Estimates, from a fitted model

For each compound: ML-estimated formation enthalpy [eV/atom]; ML-estimated linear expansion coefficient [10⁻⁶ K⁻¹]
thallic bromide (TlBr<sub>3</sub>) | -0.58 35
Ba<sub>3</sub>Ge<sub>2</sub>O<sub>7</sub> | -2.74 12
P<sub>0.1215</sub>Zr<sub>0.6885</sub>Se<sub>2</sub> | -1.22 13
Cr0.2Re0.8O2 | -1.79 5.5
Mg<sub>3</sub>ZrCdN<sub>4</sub> | -1.01 10
Ca<sub>3</sub>Ni<sub>7</sub>Ce<sub>2</sub> | -0.30 15
IF3 | -1.33 35
Fe<sub>0.594</sub>Hg<sub>0.396</sub>O | -1.15 12